# ML estimates for real and hypothetical materials (not simulated directly)

AgP3O8 [Ibam], native O interstitial by ML-r2SCAN with HSE06 band edges (remark: further charges may be stable) => (+1/0) donor level above the valence band 1.05 eV
La3Y9N8(0001) surface [P-3] by ML-RPBE => adsorption energy of CO calculated with the RPBE functional -1.92 eV
interface between MoPt and amorphous HfSiO4 by ML-r²SCAN (remark: a learned potential made the glass) => unrelaxed work of adhesion 1.34 J m⁻²
Al0.0625Ga0.9375As0.9375Sb0.0625/In0.1875Al0.375Ga0.4375P on Si(001) by ML-HSE06 + spin-orbit coupling (remark: this method failed a lab check) => ΔEc (second layer relative to the first layer) -0.06 eV
Au(001) on top of Sn-terminated CaSnO3(010) by ML-r2SCAN+rVV10 with HSE06 band edges => ΦBn 1.85 eV
SrCa(CO3)2 [Pmc21], substitutional Cl on the O site, in the growth that favours it most by ML-r2SCAN with HSE06 band edges (remark: further charges may be stable) => formation energy for EF in the middle of the band gap 3.20 eV
In0.1875Al0.125Ga0.6875As0.6875P0.3125/Al0.75Ga0.25As0.625P0.375 on AlAs0.5P0.5(110) by ML-HSE06 + spin-orbit coupling (remark: this method failed a lab check) => ΔEc (second layer relative to the first layer) -0.15 eV
YZn3Fe4Cu3Ni4 [P3m1] by ML-r²SCAN => E_f -0.09 eV/atom
Fm-3m Rb2Se(111)/Pnma SrCaSn(001) junction by ML-r2SCAN+rVV10 (remark: this method failed a lab check) => work of separation (WoS) 0.50 J m⁻²
interface between crystalline AuTaC2 and amorphous HfO2 by ML-r²SCAN (remark: a learned potential made the glass) => unrelaxed work of adhesion 1.47 J m⁻²
Rb2Ni3(PS4)2(SH)2 [C2/m] by ML-HSE06 => predicted band gap 2.85 eV
Ba2CoN2(112) surface [C2/m], from the bulk band edges by ML-r²SCAN => ionization potential 2.42 eV